Sc6In5Ga (space group Cmmm, No. 65)
functional: ML-r²SCAN
vibrational Helmholtz free energy at 100 K: 22 meV/atom

Ba2OS (space group P4/nmm)
functional: ML-r2SCAN+rVV10
vibrational Helmholtz free energy at 100 K: 23 meV/atom

RaCaMgSbP (space group I-4m2, No. 119)
functional: ML-r2SCAN+rVV10
vibrational Helmholtz free energy at 100 K: 22 meV/atom

LaPdSn (space group F-43m, No. 216)
functional: ML-r²SCAN
vibrational Helmholtz free energy at 100 K: 9 meV/atom